{"compound": "amorphous Hf61Fe39 oxide", "method": "ML-r2SCAN+rVV10", "remark": "a learned potential made the glass", "mean coordination of the cations": 5.90}
{"compound": "amorphous Al49Mg34B17 oxynitride with 38% N", "method": "ML-r2SCAN+rVV10", "remark": "a learned potential made the glass", "mean coordination of the cations": 4.10}